{"formula": "Fe3MoIr2O9", "sg": "P6_3/mcm", "xc": "ML-r²SCAN", "Young's modulus [GPa]": 186}
{"formula": "BaSr2Ge3S9", "sg": "P-1", "xc": "ML-r2SCAN+rVV10", "Young's modulus [GPa]": 44.6}
{"formula": "In3Ga3P2Se14", "sg": "Ama2", "xc": "ML-r2SCAN+rVV10", "Young's modulus [GPa]": 33.0}
{"formula": "Nd2Cu3O6", "sg": "P6/mmm", "xc": "ML-r2SCAN+U", "Young's modulus [GPa]": 81}